Machine-learned estimates follow: all values approximate what the named method would give, and none is a calculation or measurement. Some random noise has been added.

The table lists the ML-r2SCAN best-site segregation energy for an extra Hf atom between lattice sites at the boundary between Ge(001) and a film of Lu3Si5 (remark: an idealized interface) as about -3.54 eV.
Applied to the complex formed when the Cl interstitial joins a monovacancy with one Zn substituted in its first shell in Ge (Fd-3m), ML-HSE06 gives the interstitial trapping energy (energy before capture minus energy after, neutral charge states throughout) as 3.4 eV.
At the ML-HSE06 level, the binding energy of the added interstitial for a single C interstitial trapped by a cluster of two Te substituted next to a vacancy in germanium (remark: all defects neutral) is 1.75 eV.
ML-HSE06 | a defect pair in TiO2 (P42/mnm) with a vacancy left by a missing O atom next to Ru occupying one Ti site | association energy (energy released on pairing, with all species neutral) | 2.15 eV
Checked the ML-HSE06 defect binding energy (pair and separate parts all uncharged, positive means bound) for Fe on a host lattice site with an interstitial Pt atom as its nearest neighbour in Si and got 2.0 eV.
With ML-r2SCAN, the segregation energy (dopant energy at the best interface site minus that inside the semiconductor) for C on the Si sublattice at the junction of amorphous Zr0.9Y0.1O1.95 and Si(001) (remark: an idealized interface; a learned potential made the glass) is about -1.2 eV.
Property: dopant segregation energy (best interface site relative to the semiconductor interior, negative if the interface is preferred); system: one S atom in place of a host Si atom at the interface of Si(001) with an overlayer of amorphous Zr0.6Tm0.4O1.54N0.17 (remark: an idealized interface; a learned potential made the glass); ML-r2SCAN value: -2.13 eV.
Question: For S substituting for Ge directly beside a single Ba atom replacing Ge in SiGe, what is the binding energy (energy released when two neutral defects form a neutral pair) in ML-HSE06? Answer: 2.8 eV.
ML-HSE06 defect binding energy (pair and separate parts all uncharged, positive means bound) for a single C interstitial paired with interstitial vanadium at nearest-neighbour distance in germanium: 2.4 eV.
At the ML-HSE06 level, the pair binding energy (energy of the isolated neutral defects minus that of the neutral pair) for one Pt atom in an interstitial position and substitutional C on the Si site in adjacent positions in the SiGe (F-43m) lattice is 0.41 eV.
Q: What is the ML-r2SCAN energy of segregation (dopant at the optimal interface site minus dopant in the semiconductor) for one Co atom in an interstitial position located at the Si(110)/Ir (fcc) boundary (remark: an idealized interface)? A: -1.64 eV.
